According to ML-r2SCAN+rVV10, amorphous Ga36Ge15S33Te16 (remark: a learned potential made the glass) has a formation energy per atom of -0.40 eV/atom.

At the ML-r2SCAN with HSE06's shift level, amorphous Sb36Ge8S56 (remark: a learned potential made the glass; this method failed a lab check) shows a predicted Tauc bandgap E_g of 1.53 eV.

At the ML-r2SCAN level, the amorphous Al₂O₃/Ni₃Zr interface, with 7 interfacial O atoms per nm² (remark: a learned potential made the glass) shows an unrelaxed work of separation of 2.86 J/m².

At the ML-r2SCAN+rVV10 level, Cs16AlIn7Bi8 (I41cd) shows an electron effective mass m* of 0.97 m0.